- Y5Ag3 in P4/mmm: ML-r2SCAN calculated density 6.04 g/cc
- monoclinic BaBe3Ge4O12 in C2: ML-r2SCAN hole DOS effective mass 7.8 m_e
- tetragonal Rh-Ag-In compound Rh5AgIn4 in P4/mmm: ML-r2SCAN average sound velocity 2.78 km/s
- monoclinic manganese tantalum sulfide (MnTaS4) in P2/m: ML-r²SCAN+rVV10 degree of transport spin polarisation 54 %
- K5AgI6 in C2/m: ML-r²SCAN+SOC conduction-band spin-splitting constant α 0.0000 eV Å
- orthorhombic Zr-Au-Co compound Zr3Au2Co3 in Cmcm: ML-r2SCAN mean atomic volume 16.8 Å³/atom
- NiWMo in P4/nmm: ML-r2SCAN net spin moment 0.000 μB per atom
- tetragonal francium silver beryllium fluoride (Fr2AgBe2F7) in I4/mmm: ML-r²SCAN+SOC spin splitting Δ_CB 0.0 meV
- GeSbTe3 in P21/m: ML-r²SCAN+rVV10 resistivity–mean free path product (ρλ) 31.7 ×10⁻¹⁶ Ω m²
- ScVTeO6 in C2/c, at 300 K: ML-r²SCAN+U c-axis lattice thermal conductivity 4.1 W m⁻¹ K⁻¹
- tetragonal platinum gallium arsenide (Pt7GaAs2) in I4/mmm: ML-r2SCAN minimum unscreened plasma energy over polarizations 3.92 eV
- tetragonal lanthanum aluminum telluride (La5AlTe4) in I4/m: ML-r²SCAN+rVV10 shear wave velocity 2.20 km/s
- monoclinic Si14H14Cu2I2N4 in P21/c: ML-r²SCAN+rVV10 maximum phonon frequency 2670 1/cm
- trigonal barium manganese tin oxide (Ba3MnSn2O9) in P-3m1: ML-r²SCAN+U valence-band separation E_v1 − E_v2 within the VBM spin channel 0.000 eV
- hexagonal La4MgCdNi8Sb6 in P-62m: ML-r2SCAN figure of merit ρλ along the optimal transport axis 19.9 ×10⁻¹⁶ Ω m²
- cubic Y5ZrNb2V2W4 in F-43m: ML-r2SCAN negative of the ratio of the real to the imaginary part of the permittivity at 633 nm 0.05